amorphous As22S22Si13Se43; ML-r2SCAN+D3 (remark: a learned potential made the glass); formation energy -0.22 eV/atom